Estimated by a model fitted to DFT

compound  theory  remark  ideal work of separation [J/m²]
Sr(111) on YB2(10−11) (aluminium diboride structure)  ML-predicted r2SCAN+rVV10  this method has passed no lab check, and failed one on pairs that react  1.4
palladium(100) (Fm3̄m)/Pm(0001) (P6₃/mmc) stack  ML-predicted r2SCAN+rVV10  -  4.3
PtSb(101̄0) (P6₃/mmc)/tin(110) (I4₁/amd) stack  ML-predicted r2SCAN+rVV10  -  1.3
Ti₅Al₂C₃(0001) (R3̄m)/mercuric fluoride (111) (Fm3̄m) stack  ML-predicted r2SCAN+rVV10  this method failed a lab check: work of separation  5.9
I-4 ZnGa2Se4(100) on Fd-3m La2Sn2O7(100)  ML-predicted r2SCAN+rVV10  -  0.9
Cmm2 V2MoO8(010) on R-3m SrCN2(11-20)  ML-predicted r2SCAN+rVV10  -  0.9
Sb(0001) on TiSi2(111) (C49 structure)  ML-predicted r2SCAN+rVV10  this method has passed no lab check, and failed one on pairs that react  0.8
YMg(110) (Pm3̄m)/BaB₂Se₆(001) (Cmce) stack  ML-predicted r2SCAN+rVV10  this method failed a lab check: work of separation  2.5
Zr₂InN(0001) (P6₃/mmc)/Sr₂Ru₃O₁₀(101̄) (C2/m) stack  ML-predicted r2SCAN+rVV10  -  7.1
LaMg(110) (Pm3̄m)/zinc tungstate (110) (P2/c) stack  ML-predicted r2SCAN+rVV10  this method failed a lab check: work of separation  2.7
Ta₂AlC(0001) (P6₃/mmc)/BaNbO₃(100) (Pm3̄m) stack  ML-predicted r2SCAN+rVV10  -  2.7
Ta₄N₅(100) (I4/m)/scandium vanadate (100) (I4₁/amd) stack  ML-predicted r2SCAN+rVV10  this method failed a lab check: work of separation  2.1